ML-r²SCAN predicts that Sr3Zn6Sb13Pd (Cmmm) has a square root of the mean-square Fermi velocity of 4.8 ×10⁵ m/s.

ML-r²SCAN gives Hf4O3 (#157) a square root of the mean-square Fermi velocity of 3.5 ×10⁵ m/s.

ML-r²SCAN gives Ge2Ni2U (#139) a square root of the mean-square Fermi velocity of 3.2 ×10⁵ m/s.

ML-r²SCAN gives CoGaGeRu (#216) a square root of the mean-square Fermi velocity of 5.9 ×10⁵ m/s.

ML-r²SCAN predicts that CuNi2 (#164) has a square root of the mean-square Fermi velocity of 4.1 ×10⁵ m/s.

ML-r²SCAN gives SrCaMg4Pt2 (Amm2) a square root of the mean-square Fermi velocity of 5.4 ×10⁵ m/s.

ML-r²SCAN predicts that Ba3Pd8Bi (R3m) has a square root of the mean-square Fermi velocity of 2.5 ×10⁵ m/s.

ML-r²SCAN predicts that Al5InZn (#123) has a square root of the mean-square Fermi velocity of 13 ×10⁵ m/s.

ML-r²SCAN gives AlCaCuPd (#160) a square root of the mean-square Fermi velocity of 8 ×10⁵ m/s.

ML-r²SCAN predicts that La2Y5Mg3Ga6 (Amm2) has a square root of the mean-square Fermi velocity of 2.5 ×10⁵ m/s.

ML-r2SCAN+rVV10 gives As3Au3La12P4Pt2 (#12) a square root of the mean-square Fermi velocity of 2.3 ×10⁵ m/s.

ML-r²SCAN predicts that In3Co (Pm-3m) has a square root of the mean-square Fermi velocity of 5.7 ×10⁵ m/s.

ML-r²SCAN gives Ba2Ca6Rh (Fm-3m) a square root of the mean-square Fermi velocity of 3.4 ×10⁵ m/s.

ML-r²SCAN gives N2TaTi2 (#12) a square root of the mean-square Fermi velocity of 4.4 ×10⁵ m/s.

ML-r²SCAN gives Mg4RhTi5 (#123) a square root of the mean-square Fermi velocity of 2.7 ×10⁵ m/s.

ML-r²SCAN predicts that BTi2 (#166) has a square root of the mean-square Fermi velocity of 2.9 ×10⁵ m/s.

ML-r²SCAN gives Sn6NiGe2 (P-62m) a square root of the mean-square Fermi velocity of 7.6 ×10⁵ m/s.

ML-r²SCAN gives CaCu2Zn5 (Immm) a square root of the mean-square Fermi velocity of 9 ×10⁵ m/s.

ML-r²SCAN predicts that Mo3Rh2Ta2 (#166) has a square root of the mean-square Fermi velocity of 4.2 ×10⁵ m/s.

ML-r²SCAN gives Ga2V2Rh (P-62c) a square root of the mean-square Fermi velocity of 2.1 ×10⁵ m/s.

ML-r²SCAN gives AgGa3Ge4La2 (#115) a square root of the mean-square Fermi velocity of 7.2 ×10⁵ m/s.

ML-r²SCAN predicts that AlCu5Zr6 (#12) has a square root of the mean-square Fermi velocity of 2.3 ×10⁵ m/s.

ML-r²SCAN gives B3Cs2Pd6 (#147) a square root of the mean-square Fermi velocity of 3.9 ×10⁵ m/s.

ML-r²SCAN gives CuCrSe4 (C2/m) a square root of the mean-square Fermi velocity of 3.6 ×10⁵ m/s.